1. triclinic YGa31O48(001) [P1]: ML-r²SCAN+D4 ionisation energy 6.76 eV
2. monoclinic KBOF2(121) [P2_1/c]: ML-r2SCAN ionisation energy 7.03 eV
3. K2PaSbO6 [Fm-3m], (110) surface: ML-r2SCAN ionisation energy 6.08 eV
4. orthorhombic Ba3GeS5(011) [Pnma]: ML-r²SCAN+rVV10 ionisation energy 4.28 eV